Estimated by a model fitted to DFT

| Compound | Space group | Case | Theory | Remark | Result |
|---|---|---|---|---|---|
| rhombohedral lanthanum aluminium oxide | - | Sb diffusing interstitially, q=+1 | surrogate DFT-HSE06 | - | migration barrier 1.07 eV |
| gallium monoarsenide | - | Cr interstitial paired with Y substituting for Ga | surrogate DFT-HSE06 | shallow levels aren't counted | (+/2+) charge transition level above the VBM 0.16 eV |
| gallium mononitride | - | K interstitial paired with Sn substituting for Ga | ML-DFT-HSE06 | shallow levels aren't counted | (0/2+) charge transition level below the CBM 0.11 eV |
| diamond (carbon) | - | Ga on a lattice site paired with As on a lattice site | surrogate DFT-HSE06 | shallow levels aren't counted | (+/2+) charge transition level above the VBM 0.35 eV |
| 4H-carborundum | - | In–vacancy pair moving on the C sublattice, q=+1 | ML-predicted DFT-r2SCAN | - | migration barrier 6.77 eV |
| bixbyite yttrium sesquioxide | - | Ni diffusing interstitially, q=+1 | ML-DFT-r2SCAN | - | migration barrier 0.93 eV |
| monoclinic HfO2 | P21/c | As on O's site next to Sr on Hf's site | surrogate DFT-HSE06 | shallow levels aren't counted | (2−/−) charge transition level above the VBM 3.12 eV |
| BN | F-43m | C on B's site next to interstitial Cr | ML-estimated DFT-HSE06 | - | pair binding energy for C_{B} (q = +1) + Cr_{i} (q = +1) → (C_{B}-Cr_{i}) (q = +2) (> 0 is attractive) -0.22 eV |
| aluminium nitride | - | Zn substituting for Al paired with Fe substituting for Al | ML-DFT-HSE06 | shallow levels aren't counted | (0/+) charge transition level below the CBM 5.37 eV |
| alpha-quartz germanium(IV) oxide | - | Be interstitial paired with Te substituting for O | surrogate DFT-HSE06 | shallow levels aren't counted | (0/2+) charge transition level above the VBM 4.27 eV |
| zinc-blende Si0.5Ge0.5 | - | O substituting for Ge paired with N substituting for Ge, modeled as an ordered alloy | ML-estimated DFT-HSE06 | - | pair binding energy for EF at midgap (> 0 is attractive) 1.33 eV |
| zinc monoxide | - | Li substituting for Zn paired with Hf substituting for Zn | surrogate DFT-HSE06 | - | pair binding energy for neutral pair from neutral constituents (> 0 is attractive) 3.51 eV |
| magnesium monoxide | - | Sc substituting for Mg paired with La substituting for Mg | ML-estimated DFT-HSE06 | - | pair binding energy for La_{Mg} (q = +1) + Sc_{Mg} (q = 0) → (La_{Mg}-Sc_{Mg}) (q = +1) (> 0 is attractive) 0.17 eV |
| zircon-type hafnium(IV) silicate | - | Pd diffusing interstitially, q=+1 | surrogate DFT-r2SCAN | - | migration barrier 0.35 eV |
| elemental silicon | - | K interstitial paired with P on a lattice site | ML-estimated DFT-HSE06 | - | pair binding energy for P_{Si} (q = +1) + K_{i} (q = +1) → (P_{Si}-K_{i}) (q = +2) (> 0 is attractive) -0.44 eV |
| 2H-WS2 | P63/mmc | Ge on W's site next to Ta on W's site | ML-DFT-HSE06 | - | pair binding energy for Ge_{W} (q = -2) + Ta_{W} (q = -1) → (Ge_{W}-Ta_{W}) (q = -3) (> 0 is attractive) -1.04 eV |
| monoclinic ZrO2 | P21/c | Cd on Zr's site next to Ge on Zr's site | surrogate DFT-HSE06 | shallow levels aren't counted | (0/+) charge transition level above the VBM 0.56 eV |
| cubic calcium difluoride | Fm-3m | Co interstitial paired with S substituting for F | surrogate DFT-HSE06 | shallow levels aren't counted | (2+/3+) charge transition level below the CBM 6.91 eV |
| monoclinic ordered Hf0.5Zr0.5O2 | Pc | O-on-Zr antisite paired with Mg substituting for Hf, modeled as an ordered alloy | estimated DFT-HSE06 | - | pair binding energy for neutral pair from neutral constituents (> 0 is attractive) 1.86 eV |
| hexagonal lanthanum sesquioxide | - | Li–vacancy pair moving on the La sublattice, q=-5 | ML-predicted DFT-r2SCAN | - | migration barrier 1.23 eV |
| quartz (silicon(IV) oxide) | P3221 | Cu interstitial paired with Ge substituting for Si | surrogate DFT-HSE06 | shallow levels aren't counted | (+/2+) charge transition level above the VBM 1.32 eV |
| ZnS | F-43m | F migration by the interstitial mechanism, zinc-blende, charge -1 | surrogate DFT-r2SCAN | - | migration barrier 1.13 eV |
| zircon-type ZrSiO4 | - | Ga diffusing interstitially, q=+3 | surrogate DFT-r2SCAN | - | migration barrier 0.31 eV |
| antiferrodistortive strontium titanium trioxide | - | Si substituting for Sr paired with Sc substituting for Ti | surrogate DFT-HSE06 | - | pair binding energy for Sc_{Ti} (q = -1) + Si_{Sr} (q = 0) → (Sc_{Ti}-Si_{Sr}) (q = -1) (> 0 is attractive) 0.03 eV |